Within ML-r2SCAN shifted to the HSE06 gap, ScTiNbO6 (P42nm) is found to have a direct-transition absorption onset at α = 1 × 10⁴ cm⁻¹ of 4.30 eV. Within ML-r2SCAN, Y3Pt2Si4 (C2/m) is found to have a v<sub>F</sub>,rms of 4.83 ×10⁵ m/s. Li<sub>2</sub>ErGaO<sub>4</sub> (I-42m, tetragonal) was studied in ML-r2SCAN + SOC (remark: 4f levels left out), where its r²SCAN bandgap including SOC equals 4.61 eV. Within ML-r2SCAN, Cs<sub>2</sub>SnTe<sub>3</sub>O<sub>12</sub> (I4<sub>1</sub>/amd, tetragonal) is found to have a vibrational free energy at 600 K of -59 meV/atom.